Q: What does ML-r²SCAN+rVV10 give for glassy ZrO2-Nb2O5-B2O3 (molar ratio 82.4:8.8:8.8) (remark: a learned potential made the glass)?
A: The mass density is 5.02 g/cm³.

Q: What does ML-DFT-r2SCAN give for amorphous W35B53Si9Ta3 (remark: a learned potential made the glass)?
A: The ΔE$_{f}$ is 0.02 eV per atom.

Q: What does ML-r²SCAN+rVV10 with HSE06 band edges give for TbN(100) on top of CuInS$_{2}$(110) (remark: 4f levels left out)?
A: The VBO (TbN − CuInS$_{2}$) is 0.09 eV.

Task: estimate the ML-r²SCAN+rVV10 result for Pb(111) grown on Sc$_{2}$Te$_{3}$(001) (remark: this method failed a lab check).
Answer: W$_{sep}$ 0.53 J m⁻²

Q: What does ML-DFT-HSE06 give for Mg$_{2}$TeSe (I$\bar{4}$2d)?
A: The high-frequency dielectric constant is 4.68.

Q: What does ML-r²SCAN+rVV10 give for MoSe$_{2}$(0001) grown on Hf(0001) (remark: this method failed a lab check)?
A: The W$_{sep}$ is 1.78 J m⁻².

Task: estimate the ML-HSE06 on a learned potential's paths result for Sn migration by the vacancy mechanism in FeInSn3 (Pnma) (charge: -2, path: the easiest).
Answer: diffusion barrier 0.49 eV

Q: What does ML-DFT-r2SCAN give for Ba$_{3}$In$_{2}$MoO$_{9}$ (P$\bar{3}$m1)?
A: The electron effective mass is 3.4 m0.

Q: What does ML-r²SCAN with HSE06 band edges give for a F dopant on an O site (F$_{\mathrm{O}}$) in baghdadite (Ca$_{3}$ZrSi$_{2}$O$_{9}$) (remark: further charges may be stable)?
A: The acceptor level (0/1−) above E$_{v}$ is 5.96 eV.

Q: What does ML-PBE0 give for a F monovacancy (V$_{\mathrm{F}}$) in ZnF$_{2}$ (Fm$\bar{3}$m) (remark: further charges may be stable)?
A: The donor level (1+/0) above E$_{v}$ is 6.60 eV.

Q: What does ML-r²SCAN+rVV10 give for Cd(0001) on O-ended PtCoO2(0001) (delafossite structure) (remark: this method failed a lab check)?
A: The W$_{sep}$ is 2.22 J m⁻².

Task: estimate the ML-DFT-r2SCAN result for a neutral Ni vacancy in Zn8FeNi7 (I4/mmm) (Ni-rich).
Answer: energy of formation 0.83 eV

Q: What does ML-HSE06 with spin–orbit coupling give for In$_{0.1875}$Al$_{0.0625}$Ga$_{0.75}$As/Ge, (001) orientation, at the in-plane lattice constant of GaAs (remark: this method failed a lab check)?
A: The VBO (In$_{0.1875}$Al$_{0.0625}$Ga$_{0.75}$As − Ge) is -0.51 eV.

Task: estimate the ML-r²SCAN+rVV10 result for VCo$_{4}$Pt (C2).
Answer: formation energy per atom -0.13 eV per atom

Q: What does ML-DFT-r2SCAN give for Sr$_{2}$BiF$_{2}$ (I4/mmm)?
A: The predicted E$_{g}$ is 0.00 eV.

Task: estimate the ML-r²SCAN+rVV10 result for 2L-BiOTe (remark: this method failed a lab check).
Answer: work of separation W$_{sep}$ 0.371 J m⁻²

Task: estimate the ML-DFT-r2SCAN result for Sm3Si6N11 (P4bm).
Answer: high-frequency dielectric constant ε$_{∞}$ (r2SCAN) 4.98

Task: estimate the ML-DFT-r2SCAN result for AgIn2Ga (Pmma).
Answer: free-carrier plasma frequency 7.36 eV

Task: estimate the ML-DFT-r2SCAN result for VRh$_{2}$Pt (Amm2).
Answer: predicted E$_{g}$ 0.00 eV

Task: estimate the ML-r²SCAN+rVV10 result for W(110) on a rock salt-structured TaN(110) substrate (remark: this method failed a lab check).
Answer: W$_{sep}$ 4.81 J m⁻²

Task: estimate the ML-r²SCAN+rVV10 with HSE06 band edges result for the ZrC(100)/monolayer α-In$_{2}$Se$_{3}$ (octahedral In down) junction (remark: this method failed a lab check).
Answer: n-type SBH -0.51 eV

Q: What does ML-DFT-r2SCAN give for Li/AlN(0001)?
A: The interfacial energy is 1.26 J m⁻².

Q: What does an ML model of a learned potential give for Ge$_{0.38}$Si$_{0.05}$Te$_{0.42}$Se$_{0.15}$ glass?
A: The mass density is 4.96 g/cm³.

Q: What does ML-DFT-r2SCAN give for LiCaBSe3 (Pnma)?
A: The formation energy per atom is -1.18 eV per atom.